TiAu$_6$Al$_2$ (Fmmm)
functional: ML-r²SCAN
rms Fermi velocity ⟨v_F²⟩^(1/2): 6.3 ×10⁵ m/s

Ba$_2$Sc$_2$Pd$_2$P (I4/mmm)
functional: ML-r2SCAN+rVV10
rms Fermi velocity ⟨v_F²⟩^(1/2): 2.8 ×10⁵ m/s

trigonal VBaTe3 (#164)
functional: ML-r2SCAN+rVV10
rms Fermi velocity ⟨v_F²⟩^(1/2): 3.1 ×10⁵ m/s

TiRuCuGa (F$\bar{4}$3m)
functional: ML-r²SCAN
rms Fermi velocity ⟨v_F²⟩^(1/2): 3.5 ×10⁵ m/s

VRh$_4$Pt (P4/mmm)
functional: ML-r²SCAN
rms Fermi velocity ⟨v_F²⟩^(1/2): 4.6 ×10⁵ m/s

Nb$_2$O$_3$S (Ibam)
functional: ML-r²SCAN
rms Fermi velocity ⟨v_F²⟩^(1/2): 3.0 ×10⁵ m/s

SnBi$_4$Zr$_8$ (C2/m)
functional: ML-r²SCAN
rms Fermi velocity ⟨v_F²⟩^(1/2): 3.0 ×10⁵ m/s

Ni$_{21}$B$_6$Sb$_2$ (Fm$\bar{3}$m)
functional: ML-r²SCAN
rms Fermi velocity ⟨v_F²⟩^(1/2): 2.2 ×10⁵ m/s

SrFe4O4 (I4/m)
functional: ML-r²SCAN
rms Fermi velocity ⟨v_F²⟩^(1/2): 2.0 ×10⁵ m/s

ZrTaRu (Cmcm)
functional: ML-r²SCAN
rms Fermi velocity ⟨v_F²⟩^(1/2): 5.7 ×10⁵ m/s

Sr$_3$Pt$_2$La$_4$ (C2/m)
functional: ML-r²SCAN
rms Fermi velocity ⟨v_F²⟩^(1/2): 2.5 ×10⁵ m/s

Sc$_3$AlCAs (P$\bar{3}$m1)
functional: ML-r²SCAN
rms Fermi velocity ⟨v_F²⟩^(1/2): 4.0 ×10⁵ m/s

Eu$_5$ErNb$_3$BPd$_2$ (P2$_1$/m)
functional: ML-r²SCAN
rms Fermi velocity ⟨v_F²⟩^(1/2): 1.5 ×10⁵ m/s

Sr9Y5Cu4Ag6Au28 (Cmcm)
functional: ML-r²SCAN
rms Fermi velocity ⟨v_F²⟩^(1/2): 5.1 ×10⁵ m/s

InTePd$_4$Pt$_2$Au$_2$ (C2/m)
functional: ML-r²SCAN
rms Fermi velocity ⟨v_F²⟩^(1/2): 5.3 ×10⁵ m/s

Pd$_4$Ni$_3$Sc (C2/m)
functional: ML-r²SCAN
rms Fermi velocity ⟨v_F²⟩^(1/2): 3.1 ×10⁵ m/s

La$_2$RhPt$_9$ (Pmmm)
functional: ML-r²SCAN
rms Fermi velocity ⟨v_F²⟩^(1/2): 3.8 ×10⁵ m/s

Pr$_4$P (I4/m)
functional: ML-r²SCAN
rms Fermi velocity ⟨v_F²⟩^(1/2): 2.9 ×10⁵ m/s

AgAu$_2$ZnGa (P3m1)
functional: ML-r²SCAN
rms Fermi velocity ⟨v_F²⟩^(1/2): 11 ×10⁵ m/s

Na2Mg3Pb2 (P42/mcm)
functional: ML-r²SCAN
rms Fermi velocity ⟨v_F²⟩^(1/2): 5.2 ×10⁵ m/s

Ga$_2$Cu$_9$Si (C2/m)
functional: ML-r²SCAN
rms Fermi velocity ⟨v_F²⟩^(1/2): 9 ×10⁵ m/s

La$_4$AuZn (P2$_1$/c)
functional: ML-r²SCAN
rms Fermi velocity ⟨v_F²⟩^(1/2): 2.6 ×10⁵ m/s

MgPdCuGa (F$\bar{4}$3m)
functional: ML-r²SCAN
rms Fermi velocity ⟨v_F²⟩^(1/2): 12 ×10⁵ m/s

ScNb$_3$N$_4$ (Pm$\bar{3}$m)
functional: ML-r²SCAN
rms Fermi velocity ⟨v_F²⟩^(1/2): 9 ×10⁵ m/s